Values estimated by a neural network for real and hypothetical materials.

non-crystalline Ti-Ga-Te-Al-O (cation ratio Ti:Ga:Te:Al = 38:34:22:6) was studied in ML-r2SCAN meta-GGA (remark: a learned potential made the glass), where its static k value equals 17.7.
amorphous Si37In35Mg19Ge9 oxide was studied in ML-r2SCAN meta-GGA (remark: a learned potential made the glass), where its static k value equals 9.4.
non-crystalline Te30.7Al7.2O41.6N20.5 was studied in ML-r2SCAN meta-GGA (remark: a learned potential made the glass), where its static k value equals 18.3.
Within ML-r2SCAN meta-GGA, non-crystalline Mg-doped Nb2O5 (12 cation % Mg) (remark: a learned potential made the glass) is found to have a static k value of 22.4.
Within ML-r2SCAN meta-GGA, non-crystalline tungsten-carbon-oxygen-hydrogen (14 at.% W, 19 at.% C, 9 at.% O and 58 at.% H, density 1.895 g/cm³) (remark: a learned potential made the glass) is found to have a static k value of 7.00.
Within ML-r2SCAN meta-GGA, amorphous B52N28H10O10 at 2.493 g/cm³ (remark: a learned potential made the glass) is found to have a static k value of 8.1.
Within ML-r2SCAN meta-GGA, non-crystalline La-Ta-B-O (cation ratio La:Ta:B = 54:28:18) (remark: a learned potential made the glass) is found to have a static k value of 19.8.
Within ML-r2SCAN meta-GGA, non-crystalline Al-Hf-Ti-O (cation ratio Al:Hf:Ti = 67:28:5) (remark: a learned potential made the glass) is found to have a static k value of 12.3.
non-crystalline Hf-Lu-Al-O (cation ratio Hf:Lu:Al = 54:32:14) was studied in ML-r2SCAN meta-GGA (remark: a learned potential made the glass), where its static k value equals 16.4.
non-crystalline Si-Mg-Sc-O (cation ratio Si:Mg:Sc = 70:23:7) was studied in ML-r2SCAN meta-GGA (remark: a learned potential made the glass), where its static k value equals 5.80.
Within ML-r2SCAN meta-GGA, non-crystalline arsenic-antimony-tellurium (39 at.% As, 14 at.% Sb and 47 at.% Te) (remark: a learned potential made the glass) is found to have a static k value of 30.6.
non-crystalline (Si0.5Ge0.3Hf0.2)O2 was studied in ML-r2SCAN meta-GGA (remark: a learned potential made the glass), where its static k value equals 6.09.